Machine-learning estimates, not calculations

compound	symmetry	system	functional	result
hexagonal La2O3	P-3m1	interstitial Cl atom and the I_O substitutional defect on neighbouring sites	ML-estimated HSE06	binding energy (positive if they attract) (I_O(-1) + Cl_i(-1) → I_O–Cl_i(-2)) 0.52 eV
rutile SnO2	-	Ga on Sn's site next to Hf on Sn's site	surrogate HSE06	equilibrium binding energy at mid-gap 0.11 eV
diamond	-	Mg occupying one C site and the Li_i defect on neighbouring sites	ML-HSE06	binding energy when E_F lies at the valence band's top 1.41 eV
bulk 2H-MoS2	-	antimony substituting for molybdenum beside substitutional silver on the molybdenum sublattice	ML-predicted HSE06	energy lowering upon pairing, Ag_Mo(-2) + Sb_Mo(-1) → Ag_Mo–Sb_Mo(-3) -0.57 eV